ML estimates for known or invented materials.

Task: estimate the ML-r²SCAN result for Ge15 Si15 Sn4 [P4/n].
Answer: r2SCAN high-frequency relative permittivity 15.3

Q: What does ML-r²SCAN give for Ni3Ta on amorphous SiO2 (remark: a learned potential made the glass)?
A: The unrelaxed W_sep is 0.88 J m⁻².

Task: estimate the ML-r²SCAN result for the neutral Y vacancy in Nb1 O7 Y3 [Cmcm] (Y-rich).
Answer: energy of formation 12.69 eV

Q: What does ML-r2SCAN with HSE06 band edges give for Pd5B2 on O-terminated diamond(111) (remark: this method failed a lab check)?
A: The n-type Schottky barrier height is 3.35 eV.

Task: estimate the ML-r2SCAN, quasi-harmonic to first order result for Al1 C1 Co2 [P4/mmm].
Answer: r2SCAN-calculated average linear thermal expansivity at T = 300 K 8.6 ×10⁻⁶ K⁻¹

Q: What does an ML model of the study of adsorption in HSE06 (starting from r2SCAN's structures) give for an Al1 Fe3 Ti2(10-10) slab [P63/mmc]?
A: The E_ads(F) from HSE06 is -2.31 eV.

Task: estimate the ML-r2SCAN+rVV10 result for Ag(111) in contact with Si-terminated Mo5Si3(110) (W5Si3 structure) (remark: this method failed a lab check).
Answer: work of interfacial separation per unit area 2.07 J m⁻²

Task: estimate the ML-r²SCAN result for amorphous Ge24As16Sb10Te50 (at.%) (remark: a learned potential made the glass).
Answer: static relative permittivity εr 27.4

Task: estimate the ML-r2SCAN+U and HSE06 result for Cr1 F4 Rb1 [P4/mbm].
Answer: static εr 6.25

Task: estimate the ML-r²SCAN result for Cs3 Cu1 O3 [P-1].
Answer: effective mass (holes) 8.3 m0

Task: estimate the ML-r2SCAN+rVV10 result for a S9 Se15 Si2 Zr6(001) slab [Pm].
Answer: ionization energy 5.80 eV

Task: estimate the ML-r²SCAN result for an Al7 Cu6(10-17) slab [R-3m].
Answer: work function Φ 4.39 eV